Output of a DFT surrogate (not first-principles results)

monoclinic BaCaZr3ReF20 (C2, No. 5), Ba_F defect | ML-HSE06 (remark: further charges may be stable) | (0/-) level relative to the valence band maximum 3.71 eV
orthorhombic CsZr5N7 (Cmcm, No. 63), (130)-oriented surface | ML-r²SCAN | ionization potential (IP) 3.49 eV
trigonal La3CaCr2O9 (P321, No. 150) | ML-HSE06 | predicted band gap 1.49 eV
monoclinic CsAgTiS3 (P2_1/m, No. 11) | ML-r2SCAN+rVV10 | effective mass of holes 1.00 m_e
amorphous zinc-germanium-tellurium (11 at.% Zn, 33 at.% Ge and 56 at.% Te) | ML-r2SCAN+rVV10 (remark: a learned potential made the glass) | Young's modulus 27.3 GPa
monoclinic Ra5Sn3B4TeO18 (Cc, No. 9) | ML-HSE06 | predicted band gap 2.62 eV
rhombohedral BaCa2Pd9 (R-3m, No. 166), (0001)-oriented surface | ML-r²SCAN | E_vac − EF 2.63 eV
a-P32.1Mg6.1O13N48.8 | ML-r2SCAN with HSE06's shift (remark: a learned potential made the glass; this method failed a lab check) | predicted optical band gap (Tauc) 5.10 eV
Pd14GaAl (P-1), (-112) surface | ML-r²SCAN | E_vac − EF 5.07 eV
tetragonal La2Ag2O2TeSe (P4mm, No. 99), Mg_La defect, in the growth that favours it most | ML-r2SCAN with HSE06 band edges (remark: further charges may be stable) | defect formation energy with EF halfway between the VBM and CBM 0.72 eV
hexagonal Na3Sr3Bi2Rh (P-62m, No. 189) | ML-r2SCAN+rVV10 | electron effective mass 0.205 m_e
amorphous B28N34H22Si16 at 2.786 g/cm³ | ML-r2SCAN+rVV10 (remark: a learned potential made the glass) | formation energy per atom -0.53 eV per atom
orthorhombic FeRhAl12 (Amm2, No. 38) | ML-r²SCAN | bulk modulus K 111 GPa
a-Al24.2Y8.6Si8.2O46.1N13 | ML-r2SCAN with HSE06's shift (remark: a learned potential made the glass; this method failed a lab check) | predicted optical band gap (Tauc) 4.96 eV
tetragonal MnCu3 (I4/mmm, No. 139), (112)-oriented surface | an ML model of the study of adsorption in HSE06 (starting from r2SCAN's structures) | HSE06 adsorption energy of CO -0.94 eV
tetragonal Sr9P6H14 (P4_2/n, No. 86) | ML-r2SCAN+rVV10 | bulk modulus K 37.8 GPa